Estimated by a model fitted to DFT

rhombohedral KNdTe2(10-14) with a cubic Sc3InN(110) overlayer was studied in estimated r2SCAN+rVV10 (remark: this method failed a lab check: work of separation), where its W_sep equals 1 J/m^2.
Within estimated r2SCAN+rVV10, L12 TmIn3(110) with a cubic LaSn3(100) overlayer is found to have a W_sep of 1.7 J/m^2.
Fm-3m La(111) on Pa-3 ZnSe2(100) was studied in estimated r2SCAN+rVV10 (remark: this method failed a lab check: work of separation), where its W_sep equals 4.1 J/m^2.
Within estimated r2SCAN+rVV10, tetragonal V3B2(201) with a hexagonal WC(10-10) overlayer is found to have a W_sep of 5.6 J/m^2.
rhombohedral KLaO2(0001) with a tetragonal Sn(100) overlayer was studied in estimated r2SCAN+rVV10 (remark: this method failed a lab check: work of separation), where its W_sep equals 0.3 J/m^2.
trigonal SrMg2As2(10-11) with a hexagonal Re(10-10) overlayer was studied in estimated r2SCAN+rVV10 (remark: this method failed a lab check: work of separation), where its W_sep equals 1.7 J/m^2.
cubic Ir(100) with a tetragonal Ir3Si(101) overlayer was studied in estimated r2SCAN+rVV10, where its W_sep equals 5.3 J/m^2.
body-centered cubic Nb(110) with a rutile-type RuO2(101) overlayer was studied in estimated r2SCAN+rVV10, where its W_sep equals 5 J/m^2.
tetragonal Bi2OS2(001) with an orthorhombic Cr3C2(100) overlayer was studied in estimated r2SCAN+rVV10 (remark: this method failed a lab check: work of separation), where its W_sep equals 2.4 J/m^2.
Within estimated r2SCAN+rVV10, P63/mmc RhTe(10-10) on Pm-3m ScF3(110) (remark: this method failed a lab check: work of separation) is found to have a W_sep of 0.3 J/m^2.
hexagonal TaS2(0001) with a body-centered cubic W(110) overlayer was studied in estimated r2SCAN+rVV10, where its W_sep equals 2.2 J/m^2.
Cmcm Fe3Al2Si4(001) on Pnma MoO3(100) was studied in estimated r2SCAN+rVV10 (remark: this method failed a lab check: work of separation), where its W_sep equals 2.2 J/m^2.
cubic FeCo(110) with an orthorhombic HfSi2(021) overlayer was studied in estimated r2SCAN+rVV10, where its W_sep equals 3.9 J/m^2.
cubic Li2Te(110) with a monoclinic Pt3Si(10-1) overlayer was studied in estimated r2SCAN+rVV10 (remark: this method failed a lab check: work of separation), where its W_sep equals 1.2 J/m^2.
Within estimated r2SCAN+rVV10, Au(111) on V-terminated 211 MAX-type V2AlC(0001) (remark: this method has passed no lab check, and failed one on pairs that react) is found to have a W_sep of 4.2 J/m^2.
P212121 BaGeO3(001) on Fdd2 PtF4(010) was studied in estimated r2SCAN+rVV10, where its W_sep equals 1.3 J/m^2.
Within estimated r2SCAN+rVV10, cubic VFeSb(100) with a NaCl-type ThP(100) overlayer (remark: this method failed a lab check: work of separation) is found to have a W_sep of 2.7 J/m^2.
Within estimated r2SCAN+rVV10, trigonal La2O3(0001) with an orthorhombic Ca3GeO(011) overlayer is found to have a W_sep of 1.6 J/m^2.
cubic BaF2(110) with a cubic Nb3Sn(110) overlayer was studied in estimated r2SCAN+rVV10 (remark: this method failed a lab check: work of separation), where its W_sep equals 1.2 J/m^2.
Within estimated r2SCAN+rVV10, Cu3Au(111) on CrB-type NbB(010) (remark: this method has passed no lab check, and failed one on pairs that react) is found to have a W_sep of 3.5 J/m^2.
tetragonal HgCdTe2(100) [zincblende (110)] with a tetragonal Ti5Si4(101) overlayer was studied in estimated r2SCAN+rVV10 (remark: this method failed a lab check: work of separation), where its W_sep equals 1.9 J/m^2.
Within estimated r2SCAN+rVV10, Pm-3m CuAu3(110) on F-43m BeTe(110) (remark: this method failed a lab check: work of separation) is found to have a W_sep of 1.2 J/m^2.
Pm-3m FeRh(100) on R3m GeTe(11-20) was studied in estimated r2SCAN+rVV10 (remark: this method failed a lab check: work of separation), where its W_sep equals 2.4 J/m^2.
Within estimated r2SCAN+rVV10, bct In(110) with a pyrochlore Bi2Ru2O7(100) overlayer is found to have a W_sep of 1.8 J/m^2.
Within estimated r2SCAN+rVV10, tetragonal NbRu(101) with a monoclinic Pt3Si(11-1) overlayer is found to have a W_sep of 4.5 J/m^2.
Within estimated r2SCAN+rVV10, Cc Cu2SiS3(010) on P42/mmc PtS(101) is found to have a W_sep of 0.8 J/m^2.
B2 SmRh(110) with a hexagonal Zr5Si3(10-10) overlayer was studied in estimated r2SCAN+rVV10, where its W_sep equals 3.1 J/m^2.
Within estimated r2SCAN+rVV10, tetragonal WSi2(110) with a MAX-phase V2GaC(0001) overlayer is found to have a W_sep of 5.2 J/m^2.
rhombohedral Bi3Se4(0001) with a rhombohedral B13C2(0001) overlayer was studied in estimated r2SCAN+rVV10, where its W_sep equals 2 J/m^2.
Within estimated r2SCAN+rVV10, Fm-3m LaMg3(111) on Fd-3m Ge(111) (remark: this method failed a lab check: work of separation) is found to have a W_sep of 2.3 J/m^2.
Within estimated r2SCAN+rVV10, tetragonal Hf5Te4(100) with a tetragonal Hf3Te2(001) overlayer is found to have a W_sep of 0.4 J/m^2.
Within estimated r2SCAN+rVV10, brownmillerite Ca2Al2O5(010) with a loellingite FeAs2(010) overlayer is found to have a W_sep of 1.1 J/m^2.